Output of a DFT surrogate for real and hypothetical materials

RuPdNiGa$_{4}$ in I4/mmm, tetragonal | ML-r2SCAN | plasma frequency: 5.34 eV
Cs2Be2S3 in P21 | ML-HSE06 | estimated band gap: 4.23 eV
In$_{4}$Mg$_{3}$Na$_{6}$Se$_{8}$S$_{4}$ in C2/c, monoclinic | ML-HSE06 | estimated band gap: 2.58 eV
Ti$_{6}$CN$_{2}$ in P4$_{2}$/mnm, tetragonal | ML-r2SCAN | bulk modulus: 212 GPa